Estimates for ideal, clean interfaces

zirconium monotelluride (101̄1)/Cu₆Sn₅(100) junction by ML-r2SCAN+rVV10 -> work of separation 2 J/m²